Estimates, from a fitted model

ML-estimated modulus of compression [GPa]
Mn3Ba2O8 (space group Pmn21): 110
SrBi: 32.7
rhombohedral Ag3SbSe3 (space group R-3): 25.9
NaAlGe3O8: 78
CoDy2S6Zn: 78
Te2Pd0.5Au0.5: 52
Nb3Cd: 157
Sb1.88As0.12: 40.6
rhodium dihydride (RhH2): 165
In3AsP2: 65
Ag2In2: 68
CaTi3Bi4: 67
Ni3Nb2O8: 172
K2Cu2Ba3F12: 46.0
Li4Ca2H6Os5: 92
CeFeAsO0.94F0.06: 92